This document contains no calculations or measurements, only machine-learned estimates of what each named method would give. Some random noise has been added.

Q: What is the estimated HSE06 binding energy E_b (neutral pair from neutral constituents, energy released on pairing) for Re at the W position paired with Cl at the S position (Re_W–Cl_S) in 2H-WS₂? A: 1.1 eV.
The estimated HSE06 functional places the binding energy of the complex for neutral pair from neutral constituents (> 0 is attractive) for La on Si's site next to interstitial Hf in HfSiO4 (I41/amd) at about 7.95 eV.
With the estimated HSE06 functional, the pair binding strength (energy by which the neutral pair lies below its separate neutral constituents) for a pair of adjacent defects in 1L WS₂ comprising one Al atom adsorbed on the sheet and a single Au atom replacing W works out to 3.5 eV.
For interstitial Zr adjacent to Na replacing In in zinc-blende indium(III) phosphide (F-43m), estimated HSE06 gives the pair binding energy (neutral defects, positive if bound) as 3.0 eV.
